Estimates, from a fitted model

Columns: ML-estimated bandgap [electron volts]; ML-estimated bulk modulus [GPa]; ML-estimated static dielectric constant; ML-estimated heat of formation [eV/atom]; ML-estimated Debye temperature [K]
Cs4Hg0.9Li0.1Se4HO0.5 (P2_1/c) = 1.70 14.9 8.7 -0.98 120
CsNa5Te3 = 2.53 17.9 8.3 -1.10 180
Rb2Fe0.24Pd2.76Se4 = 1.04 22.6 11.5 -0.73 140
Ge4In2Ir4Sm = 0.22 156 31.4 -0.57 280
NaYTeO = 2.80 53 14.4 -2.37 260
BeSe0.7S0.3 = 3.94 94 7.3 -1.03 500
KSm0.2Y0.8F4 = 10.10 57 7.2 -4.02 340
BaBi2S6 = 1.34 35.7 25.0 -0.66 180
Mg0.06MoO6Sr2Zn0.94 = 2.73 138 29.6 -2.60 380
Ca2CdTe0.3S0.7O6 = 4.55 100 11.3 -2.40 410
CsSe4SmSn (P2_12_12_1) = 1.96 19.3 11.2 -1.34 150
Li0.9Na0.1MgVO4 = 3.44 90 8.6 -2.67 590
Cu3PSe3.84O0.16 = 1.37 74 12.3 -0.23 260
NaEuS0.4Se1.6 = 1.43 41.5 11.7 -1.77 210
AlGaIn2As4 = 1.19 66 13.2 -0.39 290
SrLu2S4 = 2.97 71 13.2 -2.36 280
CrGaI0.08Cl5.92 = 2.57 15.7 4.93 -1.36 220
Ag2ZnSn0.7Ge0.3S4 = 2.08 56 9.0 -0.48 240
AlGaO4Zn = 5.49 197 9.4 -2.64 640
Hg2.9Cd0.1AsS4Cl = 2.43 32.6 21.2 -0.34 170
Sr3Y2WO9 (P-3c1) = 3.66 132 22.8 -3.28 430
Nd4(SnO4)3 = 4.47 181 16.6 -2.98 460
Al1.9Ga0.1Si2H4O9 = 7.77 64 5.3 -2.51 620
P2Se6Zn = 1.91 18.7 9.4 -0.29 160
Cd0.99Cu0.01S = 2.41 61 8.8 -0.77 220
Zn0.82S0.7Ga0.3P0.18 = 2.43 65 10.7 -0.81 320
Sb0.89Bi0.11IS = 1.77 20.5 54 -0.33 150
Ag2MgSeSn2Te4 = 0.73 37.3 24.1 -0.39 170
HgSbTe3Tl = 0.69 23.0 44.5 -0.20 120
Ge0.1Pb0.64Se0.9S0.36 = 0.98 32.3 48.0 -0.36 150
HfO8RuSr4 = 1.02 143 19.3 -2.99 420
Mn0.65Ge0.32Si0.75Bi1.99Te5 = 0.30 35.1 90 -0.24 160